amorphous Si0.72Sr0.28O1.19N0.35 by an ML model of a learned potential -> mass density 3.1 g/cm^3